These calculated values have been blurred a little, so none is exact

[approximate hybrid DFT (HSE06)] m-hafnium oxide, La–N complex (La_Hf–N_O) (remark: La_Hf–N_O(0) has rearranged away from the named sites; the host may rearrange around La_Hf–N_O(0)): pair binding energy (neutral defects, positive if bound) = 1.37 eV
[approximate hybrid DFT (HSE06)] diamond cubic silicon, Cl interstitial (Cl_i): Ec − ε(+/0) = -0.13 eV
[approximate hybrid DFT (HSE06)] m-zirconia, vacancy–vacancy complex (V_O–V_Zr) (remark: the host may rearrange around v_O–v_Zr(0)): ε(0/2-) − Ev = 1.87 eV
[approximate hybrid DFT (HSE06)] α-alumina, Ge–Ge complex (Ge_Al–Ge_Al): pair binding energy (neutral defects, positive if bound) = 1.38 eV
[approximate DFT (r2SCAN)] zinc-blende boron nitride, diffusion of interstitial Ge, net charge 0: three-dimensional migration energy = 5.81 eV
[approximate hybrid DFT (HSE06)] alpha-gallium nitride, P–N complex (P_N–N_i) (remark: P_N–N_i(+5) has rearranged away from the named sites; P_N–N_i(+5) may not be converged; P_N–N_i(+3) has rearranged away from the named sites; the host may rearrange around P_N–N_i(+5)): ε(5+/3+) − Ev = 0.37 eV
[approximate hybrid DFT (HSE06)] sinoite (disilicon dinitride oxide), O–vacancy complex (O_N–V_N): Ec − ε(2+/0) = 4.61 eV
[approximate hybrid DFT (HSE06)] ordered Hf0.5Zr0.5O2 (Pc, #7), Al–Mg complex (Al_Zr–Mg_Hf), ordered arrangement of the alloy atoms (remark: Al_Zr–Mg_Hf can rearrange into a lower defect): pair binding energy (Al_Zr^{-} + Mg_Hf^{2-} -> (Al_Zr-Mg_Hf)^{3-}, positive if bound) = -0.13 eV
[approximate hybrid DFT (HSE06)] rutile GeO2 (P42/mnm), vacancy of O next to a vacancy of O: Ec − ε(+/0) = 0.99 eV
[approximate hybrid DFT (HSE06)] wurtzite AlN (P63mc), C on N's site next to Zn on Al's site: pair binding energy (C_N^{0} + Zn_Al^{0} -> (C_N-Zn_Al)^{0}, positive if bound) = 1.33 eV
[approximate hybrid DFT (HSE06)] hexagonal lanthanum oxide (P-3m1, #164), Zr–O complex (Zr_La–O_i): pair binding energy (Zr_La^{+} + O_i^{0} -> (Zr_La-O_i)^{+}, positive if bound) = 0.02 eV
[approximate hybrid DFT (HSE06)] β-gallium oxide, migration of the Cl_O–V_O pair, triply positive (remark: The guest and the vacancy have formal charges of one sign, so they may repel, and be kept together only by the definition): migration barrier Em in the [0 1 0] direction = 1.76 eV
[approximate hybrid DFT (HSE06)] tetragonal SrTiO3 (I4/mcm), F on O's site next to interstitial H (remark: sensitive to the host's soft mode; the perfect host can distort, which the reference lacks): pair binding energy (Fermi energy at mid-gap, positive if bound) = -0.18 eV
[approximate hybrid DFT (HSE06)] bixbyite indium oxide (Ia-3, #206), W–H complex (W_In–H_i): pair binding energy (W_In^{3+} + H_i^{+} -> (W_In-H_i)^{4+}, positive if bound) = -0.97 eV
[approximate hybrid DFT (HSE06)] 3C-SiC (F-43m), B on Si's site next to O on C's site: pair binding energy (Fermi energy at the valence band edge, positive if bound) = 2.42 eV